Task: estimate the ML-r²SCAN+rVV10 result for Cs3TlU2Se6 (space group C2/m).
Answer: largest on-site spin moment (sphere-integrated) 2.00 μB

Task: estimate the ML-r²SCAN result for MnIr4 (space group #87).
Answer: largest on-site spin moment (sphere-integrated) 3.57 μB

Task: estimate the ML-r²SCAN+U result for Ca2CoZrO6 (space group P21/c).
Answer: largest on-site spin moment (sphere-integrated) 0.97 μB

Q: What does ML-r²SCAN+U+rVV10 give for CsMn2Cl5 (space group #63)?
A: The largest on-site spin moment (sphere-integrated) is 4.45 μB.

Q: What does ML-r²SCAN+U give for Cs3KFeCrO8 (space group #156)?
A: The largest on-site spin moment (sphere-integrated) is 1.97 μB.

Task: estimate the ML-r²SCAN result for TaW3Ir4 (space group #25).
Answer: largest on-site spin moment (sphere-integrated) 0.39 μB

Task: estimate the ML-r²SCAN result for Mn6Nb3In9Ru14 (space group #164).
Answer: largest on-site spin moment (sphere-integrated) 3.75 μB

Task: estimate the ML-r²SCAN result for Mo13Al3 (space group #38).
Answer: largest on-site spin moment (sphere-integrated) 0.49 μB

Q: What does ML-r²SCAN+U give for AgCo2AsF8 (space group #12)?
A: The largest on-site spin moment (sphere-integrated) is 2.62 μB.

Q: What does ML-r²SCAN give for V2Rh2Au (space group #127)?
A: The largest on-site spin moment (sphere-integrated) is 0.86 μB.

Task: estimate the ML-r²SCAN result for NiIrAu (space group P4mm).
Answer: largest on-site spin moment (sphere-integrated) 0.74 μB

Task: estimate the ML-r²SCAN result for NbCo2Au (space group #123).
Answer: largest on-site spin moment (sphere-integrated) 1.34 μB

Task: estimate the ML-r²SCAN result for MnPd8Zn2 (space group #12).
Answer: largest on-site spin moment (sphere-integrated) 4.22 μB

Task: estimate the ML-r²SCAN result for ScAl3Cr5Cu12Sn3 (space group #38).
Answer: largest on-site spin moment (sphere-integrated) 3.41 μB

Q: What does ML-r²SCAN+U give for Bi3FeTi4Te14 (space group #166)?
A: The largest on-site spin moment (sphere-integrated) is 3.19 μB.

Task: estimate the ML-r²SCAN+U result for CrHfTaO6 (space group #102).
Answer: largest on-site spin moment (sphere-integrated) 2.43 μB